Ba₆Sc₄Sn₂Ge₃Pd₁₂ (P4̄m2) | ML-r2SCAN meta-GGA | interband contribution to ε2 at 0.5 eV 49
Y₅Bi₄Sb (I4/m) | ML-r2SCAN+rVV10 | interband contribution to ε2 at 0.5 eV 2.1
YTa₄Co₅ (P4/mmm) | ML-r2SCAN meta-GGA | interband contribution to ε2 at 0.5 eV 48
BaY₈Mg₇Sc₂Al₃ (Pm) | ML-r2SCAN meta-GGA | interband contribution to ε2 at 0.5 eV 70
Y₃NbSi₁₂MoRh₁₂ (P3̄m1) | ML-r2SCAN meta-GGA | interband contribution to ε2 at 0.5 eV 44
Ti2Mn2Si2NiMo2W2 (P1) | ML-r2SCAN meta-GGA | interband contribution to ε2 at 0.5 eV 63
La₂Ir₃PtZn₄ (P6₃/mmc) | ML-r2SCAN meta-GGA | interband contribution to ε2 at 0.5 eV 61
Cr₂Ir₂Ag₂C (C2/m) | ML-r2SCAN meta-GGA | interband contribution to ε2 at 0.5 eV 58
Ti₄S (P2/c) | ML-r2SCAN meta-GGA | interband contribution to ε2 at 0.5 eV 68
ZrIr₃S (Pm3̄m) | ML-r2SCAN meta-GGA | interband contribution to ε2 at 0.5 eV 26
Y₂In₅Au (I4/mmm) | ML-r2SCAN meta-GGA | interband contribution to ε2 at 0.5 eV 57
Mg4PdAl (I422) | ML-r2SCAN meta-GGA | interband contribution to ε2 at 0.5 eV 109
Co8Ge2Si (C2/m) | ML-r2SCAN meta-GGA | interband contribution to ε2 at 0.5 eV 65
Y4Ag3Au (P4/mmm) | ML-r2SCAN meta-GGA | interband contribution to ε2 at 0.5 eV 72
Ti₄Zn₂Al₅ (P2/m) | ML-r2SCAN meta-GGA | interband contribution to ε2 at 0.5 eV 58
LaMgNi₂Ge (I4̄m2) | ML-r2SCAN meta-GGA | interband contribution to ε2 at 0.5 eV 68
Ba₂PdSi₃ (Fmmm) | ML-r2SCAN meta-GGA | interband contribution to ε2 at 0.5 eV 32
Zr₂PdCu₃ (P4mm) | ML-r2SCAN meta-GGA | interband contribution to ε2 at 0.5 eV 26
Ti3NBi3 (P21/m) | ML-r2SCAN meta-GGA | interband contribution to ε2 at 0.5 eV 38
La2AgSn3 (Fmmm) | ML-r2SCAN meta-GGA | interband contribution to ε2 at 0.5 eV 32
Al₃Si₃Zn₈ (Immm) | ML-r2SCAN meta-GGA | interband contribution to ε2 at 0.5 eV 142
MnRhCuGa (F4̄3m) | ML-r2SCAN meta-GGA | interband contribution to ε2 at 0.5 eV 47
YZn₃Au₂ (Pmc2₁) | ML-r2SCAN meta-GGA | interband contribution to ε2 at 0.5 eV 94
WGa₃ (C2/m) | ML-r2SCAN meta-GGA | interband contribution to ε2 at 0.5 eV 17